Approximate values from a learned model for real and hypothetical materials.

According to ML-DFT-r2SCAN, Co-Si-B metallic glass (26 at.% Si and 8 at.% B, balance Co) (remark: a learned potential made the glass; the modulus is about 15% above a fully relaxed glass's) has a Young's modulus of 185 GPa.
At the ML-r2SCAN+rVV10 with HSE06 band edges level, interstitial Cu in Li2CdSiTeSe3 (Cm) (in the growth that favours it most) (remark: further charges may be stable) shows a formation energy with Fermi level in mid gap of 1.0 eV.